Every entry in this file is a machine-learned estimate of what the listed functional would return, not a calculated or measured result. Some random noise has been added.

With the ML-predicted r2SCAN functional, the segregation energy (dopant energy at the best interface site minus that inside the semiconductor) for C occupying one Si site at the interface between ZrW2 (relaxed from COD 1540828) and Si(001) (remark: an idealized interface) works out to -0.7 eV.
Within the ML-predicted r2SCAN approximation, the solute segregation energy (energy with the dopant at its preferred interface site less that with it in the semiconductor) for a single Al interstitial at the boundary between Ge(001) and a film of Hf2Si (remark: an idealized interface) takes the value -3.0 eV.
The value we adopt for the ML-predicted r2SCAN segregation energy (final minus initial energy as the dopant leaves the semiconductor interior for the best interface site) of a single Li interstitial at the interface that Si(111) forms with V3Pt (remark: an idealized interface) is about -0.4 eV.
ML-predicted r2SCAN predicts the interfacial segregation energy (energy at the preferred interface site, taking the semiconductor interior as zero) for Cl at an interstitial site where Tl meets Ge(110) (remark: an idealized interface) to be -3.59 eV.
The ML-predicted r2SCAN prediction for the dopant segregation energy of Se at a site normally held by Si placed at the Zr5Si3-on-Si(111) interface (remark: an idealized interface) is -2.74 eV.
The value we adopt for the ML-predicted r2SCAN dopant segregation energy (best interface site relative to the semiconductor interior, negative if the interface is preferred) of an interstitial C atom sitting between the Ti2AlN film and the Si(001) surface (remark: an idealized interface) is -3.0 eV.
The entry for Zn substituting for Si sitting between the Tl film and the SiGe(001) surface (remark: an idealized interface) records the ML-predicted r2SCAN bulk-to-interface segregation energy as -0.87 eV.
Checked the ML-predicted r2SCAN segregation energy (negative when the best interface site is more stable than a site inside the semiconductor) for interstitial S at the interface of Sc3Si5 on Si(001) (remark: an idealized interface) and got -1.7 eV.
With exchange and correlation described by ML-predicted r2SCAN, the segregation energy (best interface site versus semiconductor bulk, negative values favour pile-up) for an interface between Y5Ge3 and Si(111) containing Zn at a site normally held by Si (remark: an idealized interface) is -2.2 eV.
Method: ML-predicted r2SCAN; property: segregation energy per dopant atom; structure: the ErBi/Si(110) heterointerface hosting one Cu atom in an interstitial position (remark: an idealized interface); value: -1.9 eV.
Within ML-predicted r2SCAN, the dopant segregation energy (best interface site relative to the semiconductor interior, negative if the interface is preferred) for an interstitial Fe atom at the interface that SiGe(001) forms with Nb (remark: an idealized interface) comes to -2.3 eV.
Applied to a single Ge atom replacing Si sitting between the Pt2Ga3 film and the Si(111) surface (remark: an idealized interface), ML-predicted r2SCAN gives the dopant segregation energy (positive if the dopant prefers the semiconductor interior to every interface site) as 0.1 eV.
For an extra Al atom between lattice sites at the Si(110) face beneath a layer of TiN (remark: an idealized interface), the ML-predicted r2SCAN dopant segregation energy is -2.88 eV.
Result for one Mo atom in an interstitial position sitting between the PtSn film and the Si(111) surface (remark: an idealized interface), ML-predicted r2SCAN level, bulk-to-interface segregation energy: -1.3 eV.
Checked the ML-predicted r2SCAN minimum segregation energy (interface minus semiconductor interior, at the most favourable site) for the In/Si(110) interface with a single As atom replacing Si (remark: an idealized interface) and got -1.20 eV.
The ML-predicted r2SCAN number for the segregation energy (best interface site versus semiconductor bulk, negative values favour pile-up) of one Ni atom in an interstitial position at an interface site in the WB (relaxed from COD 9008954)/Si(001) stack (remark: an idealized interface) is -2.2 eV.
For Te substituting for Si at the interface of Si(110) with an overlayer of Ni3B (remark: an idealized interface), we find the ML-predicted r2SCAN solute segregation energy (energy with the dopant at its preferred interface site less that with it in the semiconductor) to be -1.8 eV.
